At the ML-r2SCAN level, ScTi3 (P63/mmc) shows a mean interband ε2 from 800 to 2500 nm of 39.2. At the ML-r2SCAN level, SrYAu2Ga2 (No. 164) shows a mean interband ε2 from 800 to 2500 nm of 21.7.